Values estimated by a neural network (not calculations).

Calculations on the interface of InAs with In₀.₃₇₅Ga₀.₆₂₅As₀.₅₆₂₅P₀.₄₃₇₅ (substrate: GaAs(110)) with ML-HSE06 with spin–orbit coupling (remark: this method failed a lab check) yield an Ec(In₀.₃₇₅Ga₀.₆₂₅As₀.₅₆₂₅P₀.₄₃₇₅) - Ec(InAs) of 0.5 eV.
Calculations on a neutral vacancy on the W sublattice (V_W) in intermetallic W₂TbBe in Fm3̄m (W-rich) with ML-DFT-r2SCAN yield a formation enthalpy of 0.4 eV.
Calculations on bilayer MnSe2 with ML-r2SCAN+rVV10 (remark: this method failed a lab check) yield a reversible work of separation per unit interface area of 0.32 J/m².
Calculations on the potassium gallium manganese oxide KGaMn₂O₆ in Cmcm with ML-r2SCAN+U yield a compression modulus of 69 GPa.
Calculations on Nb on the Mo site (Nb_Mo) in MoSeS in P6̄m2 with ML-r2SCAN+rVV10 with HSE06 band edges (remark: further charges may be stable) yield an ε(1+/0) − Ev of 0.0 eV.
Calculations on the interface of In₀.₃₁₂₅Al₀.₃₇₅Ga₀.₃₁₂₅As with In₀.₄₃₇₅Al₀.₅₆₂₅P₀.₆₂₅Sb₀.₃₇₅ (substrate: InP(001)) with ML-HSE06 with spin–orbit coupling (remark: this method failed a lab check) yield an Ec(In₀.₄₃₇₅Al₀.₅₆₂₅P₀.₆₂₅Sb₀.₃₇₅) - Ec(In₀.₃₁₂₅Al₀.₃₇₅Ga₀.₃₁₂₅As) of 0.4 eV.
Calculations on 6H SiC(0001)A with a matlockite-type CaHBr(001) overlayer, lattice match 2 with ML-r2SCAN+rVV10 with HSE06 band edges yield an Ev(CaHBr) - Ev(SiC) of -2.0 eV.
Calculations on monolayer GeSe on Pt(110) with ML-r2SCAN+rVV10 with HSE06 band edges (remark: this method failed a lab check) yield an n-type SBH of 0.9 eV.
Calculations on Ba diffusion via vacancies in ordered Ba₀.₈Sr₀.₂S in I4 (ion charge: 2, path: the easiest) with ML-r2SCAN+rVV10 on a learned potential's paths yield a migration energy ΔEm of 1.5 eV.
With ML-r2SCANh, we obtain for Pb₃Li₂Co₃Ti₄O₁₂ in P2₁ an ion-clamped dielectric constant of 6.2.
Calculations on the interface of InGaN (12.5% In) with AlN (substrate: GaN(101̄0)) with ML-HSE06 with spin–orbit coupling (remark: this method failed a lab check) yield an Ev(In₀.₁₂₅Ga₀.₈₇₅N) - Ev(AlN) of 0.8 eV.
Calculations on intermetallic BaSr₃Ca₈ in Cm with ML-DFT-r2SCAN yield a ΔHf of 0.0 eV/atom.
Calculations on In₄Se₃S₂ in C2/m with ML-DFT-r2SCAN yield a resistivity ρ at 300 K of 61 micro-ohm cm.
Calculations on amorphous In₄₀Ga₂₁Te₂₆S₁₃ (at.%) with ML-r2SCAN+rVV10 (remark: a learned potential made the glass) yield a mass density (ρ) of 5.7 g/cm^3.
Calculations on Sr₂SiO₄ in P422 with ML-DFT-HSE06 yield a predicted band gap of 6.0 eV.
With ML-DFT-r2SCAN, we obtain for the lithium palladium silicide Li₂Pd₅Si in Pbam a Drude plasma energy ħΩ_p of 4.0 eV.
With ML-r2SCAN+rVV10 with HSE06 band edges, we obtain for Al₃Sc(111) deposited on LaScO₃(100) an n-type SBH of 1.8 eV.
With ML-DFT-HSE06, we obtain for Cl on the O site (Cl_O) in copper niobium oxide CuNb₃O₈ in P2₁/c (remark: further charges may be stable) an ε(1+/0) − Ev of 1.2 eV.
With ML-DFT-r2SCAN, we obtain for C₁₉H₁₆ClNO₂ in P1̄ an αV/3 at room temperature of 22 ppm/K.
With ML-r2SCAN with HSE06's shift, we obtain for amorphous In₁₂Ge₅₃As₃₅ (at.%) (remark: a learned potential made the glass; this method failed a lab check) a predicted Eg (Tauc) of 0.4 eV.
With ML-DFT-r2SCAN, we obtain for Ba₃Sr₂CuSn₄Ir in P1̄ a ΔHf of -0.6 eV/atom.
Calculations on the (30-31) surface of Ta3Re3Ba2N in P-62m with ML-DFT-r2SCAN yield a γ_surf of 0.9 J/m².
Calculations on the barium vanadium oxide Ba₂V₂O₇ in C2/m with ML-DFT-r2SCAN yield a static dielectric constant of 9.
With ML-DFT-r2SCAN, we obtain for a neutral vacancy on the O sublattice (V_O) in tetragonal Dy₂Ge₂O₇ (O-rich) a formation enthalpy of 3.7 eV.
Calculations on amorphous Nb₃₆In₂₂Te₄₂ (at.%) with ML-r2SCAN with HSE06's shift (remark: a learned potential made the glass; this method failed a lab check) yield a predicted Eg (Tauc) of 1.4 eV.
Calculations on a (1 1 0) slab of palladium ruthenium phosphide PdRuP in P4/nmm with ML-DFT-r2SCAN yield a work function Φ of 4.8 eV.
With ML-DFT-r2SCAN, we obtain for amorphous Se90Mg10 oxide (remark: a learned potential made the glass) an energy of formation (E_form) of -1.5 eV/atom.
With ML-r2SCAN+U, we obtain for Ba15Cu8SnO24 in C2 (remark: without LO-TO splitting) a top zone-centre optical mode of 584 cm-1.
With ML-HSE06 with spin–orbit coupling, we obtain for the interface of CdSSe (50% Se) with InAsP (81.25% P) (substrate: InP(001)) (remark: this method failed a lab check) an Ec(InAs₀.₁₈₇₅P₀.₈₁₂₅) - Ec(CdS₀.₅Se₀.₅) of 0.2 eV.
With ML-DD-RSH-CAM, we obtain for Sc on W's site in Ag2W2O7 in P-1 (remark: further charges may be stable) an ε(1+/0) − Ev of 0.9 eV.
Calculations on a (0 1 0) slab of barium molybdenum oxide BaMoO₄ in P2/c (from the bulk band edges) with ML-DFT-HSE06 yield a VBM depth below vacuum of 7.7 eV.
With ML-DFT-r2SCAN, we obtain for the bismuth manganese tin oxide Bi₁₆MnSn₁₅O₅₆ in P1̄ a ΔHf of -1.6 eV/atom.